However they are worded, all statements below give machine-learned estimates of the named method's results, not calculations or measurements. Some random noise has been added.

Property: binding energy Eb (neutral pair from neutral constituents, positive = bound); system: Al replacing Sc neighboring a Sc monovacancy in cubic scandium(III) oxide; estimated hybrid DFT (HSE06) value: about -0.3 eV.
With exchange and correlation described by estimated hybrid DFT (HSE06), the binding energy (positive if they attract) (between neutral defects) for the (Hf_i + Sb_O) complex in cubic dicopper oxide (Cu2O) (Pn-3m) is 1.31 eV.
Property: complex binding energy (neutral defects, energy cost of separating the pair); system: cadmium incorporated on the indium sublattice neighboring a missing arsenic atom (Cd_In–v_As) in CuAu-type In0.5Ga0.5As (an ordered alloy); estimated hybrid DFT (HSE06) value: 1.08 eV.
Note that the estimated hybrid DFT (HSE06) association energy (positive = bound) for neutral defects for Ga on Sr's site next to Mn on Ti's site in tetragonal SrTiO3 (I4/mcm) is 3.0 eV.
The estimated hybrid DFT (HSE06) prediction for the binding energy of the complex (positive = bound) for neutral pair from neutral constituents of a Te dopant on an O site neighboring an interstitial Mo atom in cubic Sc₂O₃ (Ia3̄, no. 206) is 0.0 eV.
The pairing energy (neutral defects, positive if bound) that estimated hybrid DFT (HSE06) assigns to an As$_{\mathrm{Cd}}$-Al$_{\mathrm{Cd}}$ pair in cubic CdTe is 0.8 eV.
For a defect pair of the nitrogen interstitial and the scandium interstitial in tetragonal strontium titanium oxide, the binding energy (positive if they attract) (between neutral defects) expected from estimated hybrid DFT (HSE06) is 3.6 eV.
As for Si on the Se site adjacent to Cd on the Zn site in zinc-blende ZnSe, the binding energy E<sub>b</sub> (neutral pair from neutral constituents, positive if bound) with estimated hybrid DFT (HSE06) comes out at 0.13 eV.
Modelling the complex formed by O-site Te and interstitial Fe in A-La₂O₃ with estimated hybrid DFT (HSE06), one finds that the binding energy (positive if they attract) (between neutral defects) is 0.8 eV.
In estimated hybrid DFT (HSE06), the E_bind (neutral pair from neutral constituents, positive means attraction) associated with a complex of substitutional barium on the molybdenum site and substitutional manganese on the molybdenum site in molybdenite (MoS2) (P6_3/mmc) is 0.9 eV.
Based on estimated hybrid DFT (HSE06), the complex binding energy (neutral defects, positive = bound) for Br on O's site next to interstitial B in β-Ga2O3 (C2/m) is estimated at -2.0 eV.
For reference, the estimated hybrid DFT (HSE06) binding energy E$_b$ for neutral pair from neutral constituents (> 0 is attractive) for an aluminum–molybdenum defect pair ($\mathrm{Al_{i}}$–$\mathrm{Mo_{C}}$) in C (carbon) (Fd$\bar{3}$m, No. 227) is 4.4 eV.
Within the estimated hybrid DFT (HSE06) approximation, the neutral-state binding energy for a single Ru adatom directly beside the C_Mo substitutional defect in single-layer MoTe2 takes the value about 2.9 eV.
With estimated hybrid DFT (HSE06), the binding energy (positive if they attract) (between neutral defects) for the ruthenium interstitial complexed with phosphorus substituting for oxygen in cuprite (Cu₂O) is about 2.2 eV.
